# Estimates from a network trained on simulations for known or invented materials

Sc vacancy in Sc3Cu3Sb4 (I-43d) was studied in ML-r2SCAN with HSE06 band edges (remark: further charges may be stable), where its (0/1−) acceptor level above the valence band equals 0.0 eV.
Within ML-HSE06 with spin–orbit coupling, the interface of In0.0625Ga0.9375N with Cd0.25Zn0.75O on a (0001) GaN substrate (remark: this method failed a lab check) is found to have a CBM of Cd0.25Zn0.75O relative to In0.0625Ga0.9375N of -0.8 eV.
I dissolved in Ag at 550 K was studied in ML-r2SCAN, where its grain-boundary segregation free energy ΔG_seg equals -0.6 eV.
Within ML-r2SCAN, the zinc telluride(0001) surface (#156) is found to have a C adsorption energy (r2SCAN) of 4.8 eV.
Sn (100) on monoclinic ZrO2 (11-1) was studied in ML-r2SCAN+rVV10 (remark: this method failed a lab check), where its W_sep equals 0.5 J/m².
the Ca2YGa8(010) surface (#71) was studied in ML-r2SCAN, where its electron work function equals 3.9 eV.
the Sr3Au3Ba2(001) surface (#63) was studied in ML-r2SCAN, where its F adsorption energy (r2SCAN) equals -3.2 eV.
Within ML-HSE06, the PtSc2S4(21-2) surface (#2) (from the bulk band edges) is found to have an ionization energy of 6.0 eV.
Within ML-PBEsol, Mg3Cr2B4MoW (#71) is found to have an intrinsic resistivity at 300 K of 36 μΩ-cm.
Within ML-r2SCAN, LaCaPt4Ga2 (P-6m2) is found to have a shear modulus of 37 GPa.
an amorphous SiO2/HfO2 stack with a layer of scandium oxide was studied in ML-r2SCAN (remark: a learned potential made the glass; this method failed a lab check; the HfO2 is largely crystalline), where its change in threshold voltage equals -0.12 V.
the interface of GaAs0.3125Sb0.6875 with In0.8125Al0.1875As0.9375Sb0.0625 on a (001) InAs substrate was studied in ML-HSE06 with spin–orbit coupling (remark: this method failed a lab check), where its VBM of GaAs0.3125Sb0.6875 relative to In0.8125Al0.1875As0.9375Sb0.0625 equals 0.5 eV.
A H interstitial defect in Al3PSe3 (#25) was studied in an ML model of the study of a defect (r2SCAN, against HSE06's band edges) (remark: further charges may be stable), where its ΔHf of the defect at EF = E_VBM + Eg/2 in its most favorable growth limit equals 1.2 eV.
Al2GeO5 (#36) was studied in ML-r2SCAN, where its static k value equals 8.
Within ML-r2SCAN, CaBF5 (#14) is found to have a static k value of 5.0.
Within ML-r2SCAN, the AuZn2(100) surface (#61) is found to have a surface energy of 0.9 J/m².
Within ML-r2SCAN, the (401) surface of B5Pb2Si2 (Cmce) is found to have a surface energy of 0.7 J/m².
Within ML-HSE06, Sr4AsPN6 (#157) is found to have a predicted band-gap energy of 2.2 eV.
Within ML-r2SCAN, the YSc3(031) surface (#59) is found to have an electron work function of 3.3 eV.
HfSiO4 covered by Ru3Al, interfacial oxygen 4.5 nm⁻² was studied in ML-r2SCAN (remark: a learned potential made the glass), where its work of adhesion Wad for rigid separation equals 1.6 J/m².
Within ML-r2SCAN+rVV10 with HSE06 band edges, B2O3 (01-11) on top of Ca3WO6 (001) is found to have a VBM of B2O3 relative to Ca3WO6 of -1.0 eV.
the InAsS3(011) surface (#36) was studied in ML-r2SCAN+rVV10, where its surface energy equals 0.3 J/m².
Within ML-r2SCAN+U, averaged at 300 K, Rb2U3WO12 (#8) is found to have an average hole effective mass of 17 m_0.
Er3Ir3Ga8 (#71) was studied in ML-r2SCAN, where its formation energy from the elements equals -0.7 eV atom⁻¹.